KMg₂Sb₂ (space group P3̄m1) by ML-r2SCAN+rVV10 => lightness in the CIE L*a*b* color space 52.6
ScAgSn (space group P63/mmc) by ML-r²SCAN => lightness in the CIE L*a*b* color space 74.6
LaMg₃Ni₆As₂Pd₁₂ (space group R3̄m) by ML-r²SCAN => lightness in the CIE L*a*b* color space 80.4
ZnV₃Al₂ (space group P6₃/mmc) by ML-r²SCAN => lightness in the CIE L*a*b* color space 79.1
Rh₆Sn₄Cu₄Tm₃Sr₃ (space group P6̄m2) by ML-r²SCAN => lightness in the CIE L*a*b* color space 77.7
AuRu₂Ni₂In₄Sc₃ (space group R3m) by ML-r²SCAN => lightness in the CIE L*a*b* color space 75.4
In₄MgYb (space group P6̄m2) by ML-r²SCAN => lightness in the CIE L*a*b* color space 87.4
ScCaN₆ (space group P6̄m2) by ML-r²SCAN => lightness in the CIE L*a*b* color space 71.8
Zn₂CoSr (space group C2/m) by ML-r²SCAN => lightness in the CIE L*a*b* color space 79.8
Y₅Fe₃Si₂SnIr₂₁ (space group R3) by ML-r²SCAN => lightness in the CIE L*a*b* color space 82.7
Mo₄NbSc₃C₆ (space group I4/mmm) by ML-r²SCAN => lightness in the CIE L*a*b* color space 75.2
Tb3TaB7 (space group Cmcm) by ML-r²SCAN => lightness in the CIE L*a*b* color space 69.7
Sc6GaAs2Se3 (space group C2/m) by ML-r²SCAN => lightness in the CIE L*a*b* color space 65.6
CaZn5Sb (space group R-3) by ML-r²SCAN => lightness in the CIE L*a*b* color space 84.9
ordered BaCd₀.₅Zn₃.₅ (space group P4̄m2) by ML-r²SCAN => lightness in the CIE L*a*b* color space 84.5
PtCu₄Sc (space group F4̄3m) by ML-r²SCAN => lightness in the CIE L*a*b* color space 78.6
Rh₄PdNb₂ (space group R3̄m) by ML-r²SCAN => lightness in the CIE L*a*b* color space 82.4
Ni₅Mg₂GeB₂ (space group P3̄m1) by ML-r²SCAN => lightness in the CIE L*a*b* color space 76.3
NiSrP₂ (space group Cmcm) by ML-r²SCAN => lightness in the CIE L*a*b* color space 71.9
Sr3RuSb3 (space group P3m1) by ML-r²SCAN => lightness in the CIE L*a*b* color space 68.8
ZnRh₃Sr₃ (space group Cmmm) by ML-r²SCAN => lightness in the CIE L*a*b* color space 75.4
Al₄Au₃In (space group P4/mmm) by ML-r²SCAN => lightness in the CIE L*a*b* color space 81.0
CoSi₄ (space group R3̄m) by ML-r²SCAN => lightness in the CIE L*a*b* color space 72.6
Al₈Mg₃Ca (space group P3m1) by ML-r²SCAN => lightness in the CIE L*a*b* color space 90.8
Zn₃Rh₂Sr (space group Cmcm) by ML-r²SCAN => lightness in the CIE L*a*b* color space 79.0
GeRhCu (space group Pnma) by ML-r²SCAN => lightness in the CIE L*a*b* color space 77.2
Cu₉W₂Mg (space group P4/mmm) by ML-r²SCAN => lightness in the CIE L*a*b* color space 81.6
Zr2Al3Si3BAu6 (space group P-6m2) by ML-r²SCAN => lightness in the CIE L*a*b* color space 78.1
SnScLa₁₄ (space group P4/mmm) by ML-r²SCAN => lightness in the CIE L*a*b* color space 87.0
CaSc2Ta2Al27 (space group C2/m) by ML-r²SCAN => lightness in the CIE L*a*b* color space 85.6
Li2La2Al4NiIr (space group R3m) by ML-r²SCAN => lightness in the CIE L*a*b* color space 77.6
Y₈As₃S₄ (space group C2/m) by ML-r²SCAN => lightness in the CIE L*a*b* color space 59.0